# Predictions of a model fitted to DFT for real and hypothetical materials

CaCuScTe3 in P21/m
functional: ML-r2SCAN+rVV10
effective mass of electrons: 0.46 m_e

Al2Si3Sn10 in Cc, (010) surface
functional: ML-DFT (r2SCAN)
surface energy per unit area: 0.73 J m-2

TiSb (titanium monoantimonide) in R-3, (0001) face
functional: ML-DFT (r2SCAN)
workfunction: 4.28 eV

KBaNbS4 in P2_1/m
functional: ML-r2SCAN+rVV10
effective mass of electrons: 1.51 m_e

SrLaNiRuO6 in Cm
functional: ML-DFT (r2SCAN)
remark: without LO-TO splitting
maximum zone-center phonon frequency (no LO-TO splitting): 727 cm^-1

Na2Ag2HfS4 in C2/m
functional: ML-DFT (r2SCAN)
effective mass of electrons: 0.55 m_e

amorphous Ge15Sb15Se70
functional: ML-hybrid DFT (HSE06)
remark: a learned potential made the glass
predicted bandgap energy with band tails omitted: 2.07 eV

DyMgAl in P6_3/mmc, (11-24) face
functional: ML-DFT (r2SCAN)
surface energy per unit area: 1.20 J m-2

amorphous Se-Si-As (10 at.% Si and 6 at.% As, balance Se)
functional: an ML model of a learned potential
density: 3.81 g/cm3

Cs4Na2Ge6O15 in C2/c
functional: ML-DFT (r2SCAN)
enthalpy of formation: -1.93 eV/atom

CuInMo2O8 in P4/mmm
functional: ML-DFT (r2SCAN)
predicted energy band gap: 0.44 eV

KTaO3–Ba0.5Ca0.5Sn0.75Ti0.25O3 heterointerface on La0.5Y0.5AlO3(001)
functional: an ML model of a dielectric-dependent hybrid + spin-orbit coupling
remark: this method failed a lab check
Ec(Ba0.5Ca0.5Sn0.75Ti0.25O3) - Ec(KTaO3): 1.31 eV

NaBAs2O7 in R3m
functional: ML-DFT (r2SCAN)
electronic dielectric constant: 2.76

monoclinic silver sulfocyanide, (11-1) face, from the bulk band edges
functional: ML-hybrid DFT (HSE06)
valence band maximum below the vacuum level: 6.36 eV

Ag2Au3Zn3 in P4mm
functional: ML-DFT (r2SCAN)
K0: 123 GPa

Mg2Si(111)/Ca2SiO4(100)
functional: ML-r2SCAN+rVV10 with HSE06 band edges
Ev(Mg2Si) - Ev(Ca2SiO4): 4.40 eV

Dy2Ir2Zn in Immm, (112) surface
functional: ML-DFT (r2SCAN)
surface energy per unit area: 1.38 J m-2

Cu7ZnAl4 in P-1, (012) face
functional: ML-DFT (r2SCAN)
workfunction: 4.61 eV

amorphous Ca50B25Si25 oxide
functional: ML-r2SCAN with HSE06's shift
remark: a learned potential made the glass; this method failed a lab check
predicted Tauc-plot optical bandgap: 6.28 eV

GaNi4In in Cmmm
functional: ML-DFT (r2SCAN)
ωp: 4.82 eV

ZrSiO4 (zirconium(IV) silicate) in P3_121, N(O)
functional: ML-hybrid DFT (HSE06)
remark: further charges may be stable
acceptor ionization energy (0/-): 2.97 eV

LuPaO4 in R-3m
functional: ML-DFT (r2SCAN)
predicted energy band gap: 3.43 eV

Rb2PdWS4 in Fddd, Pd(Rb), in the growth limit that most favours this defect
functional: ML-r2SCAN+rVV10 with HSE06 band edges
remark: further charges may be stable
defect formation energy with EF halfway between the VBM and CBM: 1.56 eV

interface between crystalline HfTiC2 and a-SiO2
functional: ML-DFT (r2SCAN)
remark: a learned potential made the glass; this method failed a lab check
effective work function: 4.47 eV

Sr3AcCrO6 in R-3c
functional: ML-hybrid DFT (HSE06)
predicted energy band gap: 4.35 eV

Sc6Hf2O in P4/nmm, (001) face
functional: ML-RPBE
ΔE_H (RPBE): -0.84 eV

KAmTe2 in R-3m
functional: ML-hybrid DFT (HSE06)
predicted energy band gap: 0.05 eV

Y2TaFe3 in R-3m
functional: ML-DFT (r2SCAN)
ωp: 2.77 eV

AgGeSiP3 in Cc, one silicon and one germanium atom with their lattice sites swapped, charge: 0
functional: ML-r2SCAN+rVV10
swap energy ΔE_swap for two nearby atoms: -0.01 eV

TlThS2F in P2_1/m, F(i) migration, ion charge: -1, path: the easiest
functional: ML-HSE06 on a learned potential's paths
migration energy ΔEm: 0.56 eV

P63/mmc NiAs(10-10) on P-3m1 Ba5Nb4O15(0001)
functional: ML-r2SCAN+rVV10 with HSE06 band edges
remark: this method failed a lab check
n-type Schottky barrier height: 2.21 eV

YAu–F-terminated diamond(111) interface
functional: ML-r2SCAN with HSE06 band edges
remark: this method failed a lab check
n-type Schottky barrier height: 0.42 eV